A fitted model's guesses for known or invented materials

Task: estimate the ML-r2SCAN+U+rVV10 result for the gadolinium indium bromide GdInBr₆ [No. 5].
Answer: energy offset of the next same-spin conduction band 0.39 eV

Task: estimate the ML-r2SCAN+U result for the nickel tin fluoride NiSnF₆ [No. 225].
Answer: energy offset of the next same-spin conduction band 1.20 eV

Q: What does ML-r2SCAN+U give for Ba₅Mg₂MnFe₁₀Se₁₈ [No. 215]?
A: The energy offset of the next same-spin conduction band is 0.02 eV.

Q: What does ML-r2SCAN+U give for MnGeO₄ [No. 26]?
A: The energy offset of the next same-spin conduction band is 0.15 eV.

Task: estimate the ML-r2SCAN result for LaPuCu2O2S2 [P4mm].
Answer: energy offset of the next same-spin conduction band 0.06 eV

Task: estimate the ML-r2SCAN+U result for the francium cesium iron fluoride Fr₂CsFeF₆ [No. 225].
Answer: energy offset of the next same-spin conduction band 0.00 eV

Task: estimate the ML-r2SCAN+rVV10 result for the strontium copper telluride SrCu₂Te₂ [No. 164].
Answer: energy offset of the next same-spin conduction band 0.20 eV

Q: What does ML-r2SCAN+U give for the indium ruthenium fluoride InRuF₆ [No. 148]?
A: The energy offset of the next same-spin conduction band is 1.42 eV.